RuGa in Pnma
functional: ML-r²SCAN
average interband dielectric loss factor ε″ over the 800–2500 nm band: 35.6

Ruddlesden–Popper Sr₂FeO₃F
functional: ML-r²SCAN+U
largest phonon DOS gap: 16 cm⁻¹